Calculated results with some random noise added

Within approximate HSE06, Sr replacing Hf paired with N replacing O (Sr_{Hf}–N_{O}) in o-HfO2 [Pca21, orthorhombic] (remark: the host may rearrange around N_O–Sr_Hf(+3)) is found to have a binding energy (positive if they attract) (N_O(+3) + Sr_Hf(0) → N_O–Sr_Hf(+3)) of 1.76 eV. Within approximate HSE06, B on C's site next to interstitial C in 4H-SiC [P63mc] is found to have a binding energy (positive if they attract) (Fermi level at the conduction band's bottom) of -0.14 eV.